Machine-learning estimates, not calculations

estimated HSE06 gives Sb on Si's site next to interstitial vanadium (V, which isn't a vacancy) in diamond cubic Si (Fd-3m) a pair binding energy ((Sb_{Si}–vanadiumᵢ)[1+] from Sb_{Si}[1+] + vanadiumᵢ[0], isolated defects minus complex) of 0.15 eV.

ML-HSE06 gives a complex of a P_C substitution and interstitial Cr in 3C-SiC a charge-neutral pair binding energy of 0.2 eV.